Learned estimates of DFT results

* Nb solute in hcp Co at 800 K: ML-DFT-r2SCAN grain boundary segregation free energy -0.48 eV
* Sc-doped Ru at 550 K: ML-DFT-r2SCAN grain boundary segregation free energy -0.57 eV
* Ir-doped Au at 550 K: ML-DFT-r2SCAN grain boundary segregation free energy -0.06 eV
* C-doped Rh at 650 K: ML-DFT-r2SCAN grain boundary segregation free energy -0.75 eV
* Co-doped Ru at 600 K: ML-DFT-r2SCAN grain boundary segregation free energy -0.33 eV
* Y solute in hcp Co at 750 K: ML-DFT-r2SCAN grain boundary segregation free energy -1.36 eV
* Cr-doped Pt at 550 K: ML-DFT-r2SCAN grain boundary segregation free energy 0.07 eV
* Ga-doped Au at 600 K: ML-DFT-r2SCAN grain boundary segregation free energy -0.29 eV
* Sc in W at 400 K: ML-DFT-r2SCAN grain boundary segregation free energy -0.82 eV
* Mg-doped Ag at 600 K: ML-DFT-r2SCAN grain boundary segregation free energy -0.14 eV
* Sb in Au at 800 K: ML-DFT-r2SCAN grain boundary segregation free energy -0.34 eV
* Nb-doped Pt at 750 K: ML-DFT-r2SCAN grain boundary segregation free energy -0.05 eV
* Sn in Pd at 600 K: ML-DFT-r2SCAN grain boundary segregation free energy -0.24 eV
* B in Ta at 450 K: ML-DFT-r2SCAN grain boundary segregation free energy -2.65 eV
* Zr in Al at 500 K: ML-DFT-r2SCAN grain boundary segregation free energy -0.45 eV
* Mn-doped Cu at 850 K: ML-DFT-r2SCAN grain boundary segregation free energy -0.23 eV